# Machine-learning estimates for real and hypothetical materials (not first-principles results)

[ML-r2SCAN] TiTaTc2 (Fm-3m): density of states at the Fermi level = 0.537 per eV per atom
[ML-r2SCAN+rVV10 with HSE06 band edges] rhombohedral RbTmS2(0001)/hexagonal WSe2(0001) heterointerface (remark: 4f levels left out): conduction band offset of RbTmS2 with respect to WSe2 = 2.68 eV
[ML-r2SCAN] TaPtAu4O (F-43m, no. 216): interband imaginary permittivity ε″ at 1.25 eV = 25.1
[ML-r2SCAN+SOC] Al4Ga2As3P3 (P-4m2, no. 115): SOC-corrected r2SCAN band gap = 1.54 eV
[ML-r2SCAN] La3Ga2N5 (P21/c): estimated volume deformation potential of the band gap a_V = -0.02 eV
[ML-r2SCAN+rVV10] arsenic monosulfide (AsS) (P-3m1, no. 164): speed of sound (longitudinal) = 4.03 km/s
[ML-r2SCAN] CuAuSe3 (C2/c, no. 15): largest sphere-integrated spin magnetic moment = 0.32 Bohr magnetons
[ML-r2SCAN] Ni2VTe2 (P4mm, no. 99): Debye temperature θ_D = 234 K
[ML-r2SCAN] Rh4Pd2Sn2B (I4/mmm, no. 139): resistivity–mean free path product (ρλ) = 19.5 ×10⁻¹⁶ Ω m²
[ML-HSE06+SOC] Si/AlP0.8125As0.1875, (110) orientation, at the in-plane lattice constant of Ge: estimated band gap of AlAs0.1875P0.8125 = 1.87 eV
[ML-r2SCAN] Zr3MnSb2 (P4/mmm): ħω_p (intraband, unscreened) = 3.12 eV
[ML-r2SCAN] YGaAl2 (Ama2): reflectance at 633 nm = 63.1 %
[ML-r2SCAN] P3RbCu4 (P-3m1): mass density = 4.87 g/cm³
[ML-r2SCAN] La3Cu4Ge4 (Immm, no. 71), neutral Ge vacancy, μ_Ge at the Ge-rich limit: net magnetic moment change Δμ = -0.01 Bohr magnetons
[ML-r2SCAN shifted to the HSE06 gap] AgRuMo2O8 (P-3m1, no. 164): Abbe value = 9.0
[ML-r2SCAN] Mg4Sc3S8 (C2/m, no. 12): speed of sound (longitudinal) = 7.22 km/s
[ML-r2SCAN+U+rVV10] Ba3MgCo2Br2O6 (P21/m), at 300 K: median τ_ph (heat carriers) = 7.2 ps
[ML-r2SCAN+rVV10 shifted to the HSE06 gap] MgAl2Te4 (P-42m, no. 111): refractive index perpendicular to the c axis at 589 nm = 2.78
[ML-r2SCAN+rVV10] rhombohedral NaInSe2(10-14)/cubic SrTiO3(110) junction: dipole potential step across the interface = 0.16 eV
[ML-r2SCAN] IrFeSn (P42/mnm, no. 136): real permittivity ε′ at 633 nm = 2.9
[ML-r2SCAN] Ca7GeN6 (Ibam, no. 72), 300 K: upper cut-off frequency enclosing 90% of the integrated spectral thermal conductivity κ(ω) = 237 cm-1
[ML-r2SCAN] FNi2Al (Fm-3m, no. 225): lowest plasmon energy = 14.0 eV
[ML-r2SCAN] Lu2MgNi4As3 (P-4m2, no. 115): reflectance at 450 nm = 41.8 %
[ML-r2SCAN+rVV10] PaI4Br (I4/m, no. 87): hole effective mass along c = 2.10 m0